Values estimated by a neural network for known or invented materials.

1. amorphous Si61Hf25Al14 oxide: ML-r²SCAN+rVV10 (remark: a learned potential made the glass) mass density 3.93 g/cm³